Estimates for ideal, clean interfaces

| crystal | theory | remark | W_sep [J/m²] |
|---|---|---|---|
| I4/mmm Ca2ZnN2(001)/R-3m LiCoO2(10-14) | ML-r2SCAN+rVV10 | - | 1.04 |
| I41md NbP(101) on P-1 In4Sn3O12(100) | ML-r2SCAN+rVV10 | this method failed a lab check: work of separation | 2.07 |
| P6_3/mmc Tl(10-10)/F-43m ZnS(100) | ML-r2SCAN+rVV10 | this method failed a lab check: work of separation | 0.6 |
| CuAu(101)/SnO2(100) (rutile structure) | ML-r2SCAN+rVV10 | this method failed a lab check: a work of adhesion's change between two substrates | 0.89 |
| Pm-3m MgAg(110) on F-43m BeSe(110) | ML-r2SCAN+rVV10 | this method failed a lab check: work of separation | 0.52 |
| P4_2/nmc HfO2(101)/P6_3mc CdSe(10-10) | ML-r2SCAN+rVV10 | - | 0.51 |
| I-42d CuGaTe2(110) on I-42d ZnSnAs2(110) | ML-r2SCAN+rVV10 | - | 1.24 |
| I-43d Y2C3(100)/Pnma SrNbO3(010) | ML-r2SCAN+rVV10 | - | 2.15 |
| R-3m Pt3Te4(0001)/P4_2/mmc PtS(101) | ML-r2SCAN+rVV10 | this method failed a lab check: work of separation | 0.73 |
| P6_3/mmc WS2(0001)/P-3m1 Ge2As2Te5(0001) | ML-r2SCAN+rVV10 | - | 0.29 |
| P6/mmm FeSn(10-10)/Pnma Ca2Sn(100) | ML-r2SCAN+rVV10 | this method failed a lab check: work of separation | 1.41 |
| Pnma BaCO3(100)/Pmc2_1 InGaN2(100) [wurtzite (11-20)] | ML-r2SCAN+rVV10 | - | 0.82 |
| Pmn2_1 Ag3PS4(100)/Pnma SrY2O4(001) | ML-r2SCAN+rVV10 | - | 0.79 |
| Pm-3m TmMg(100)/I4/mmm Dy2O2Te(102) | ML-r2SCAN+rVV10 | this method failed a lab check: work of separation | 2.02 |
| Ru(0001) on AlF3(10−10) (rhombohedral trifluoride structure) | ML-r2SCAN+rVV10 | this method failed a lab check: a work of adhesion's change between two substrates | 0.59 |
| Pa-3 RuSe2(100)/I4/mmm BaO2(001) | ML-r2SCAN+rVV10 | - | 0.47 |